{"formula": "Co₃Mo/amorphous SiO₂ gate stack", "xc": "ML-r2SCAN meta-GGA", "remark": "a learned potential made the glass", "unrelaxed work of separation [J m-2]": 1.10}